| compound | functional | remark | predicted optical gap E$_{opt}$ from Tauc extrapolation [eV] |
|---|---|---|---|
| amorphous Ge$_{12}$As$_{10}$Sb$_8$Se$_{70}$ | ML-r2SCAN with HSE06's shift | a learned potential made the glass; this method failed a lab check | 1.62 |
| amorphous 60ZrO$_2$·29HfO$_2$·11TiO$_2$ | ML-r2SCAN with HSE06's shift | a learned potential made the glass; this method failed a lab check | 4.50 |
| amorphous 68.8TiO$_2$·23.7GeO$_2$·7.5Al$_2$O$_3$ | ML-r2SCAN with HSE06's shift | a learned potential made the glass; this method failed a lab check | 4.19 |
| amorphous Al$_{0.75}$Si$_{0.25}$O$_{1.306}$N$_{0.213}$ | ML-r2SCAN with HSE06's shift | a learned potential made the glass; this method failed a lab check | 5.43 |
| amorphous Sb43Te48S9 | ML-r2SCAN with HSE06's shift | a learned potential made the glass; this method failed a lab check | 0.69 |
| amorphous Se39Sr33W28 oxide | ML-r2SCAN with HSE06's shift | a learned potential made the glass; this method failed a lab check | 4.47 |
| amorphous Al$_{32}$Si$_{29}$Te$_{39}$ | ML-r2SCAN with HSE06's shift | a learned potential made the glass; this method failed a lab check | 1.27 |
| amorphous P21Te42S31Se6 | ML-r2SCAN with HSE06's shift | a learned potential made the glass; this method failed a lab check | 0.88 |
| amorphous Ge$_9$Si$_{40}$Te$_{33}$S$_{18}$ | ML-r2SCAN with HSE06's shift | a learned potential made the glass; this method failed a lab check | 1.24 |
| amorphous 30Sc$_2$O$_3$·23.8Ta$_2$O$_5$·46.2HfO$_2$ | ML-r2SCAN with HSE06's shift | a learned potential made the glass; this method failed a lab check | 4.96 |
| amorphous Ge$_{0.54}$Al$_{0.31}$Ba$_{0.15}$O$_{1.051}$N$_{0.429}$ | ML-r2SCAN with HSE06's shift | a learned potential made the glass; this method failed a lab check | 3.93 |
| amorphous Fe$_{75}$K$_{15}$P$_{10}$ | ML-r2SCAN with HSE06's shift | a learned potential made the glass; this method failed a lab check | 2.69 |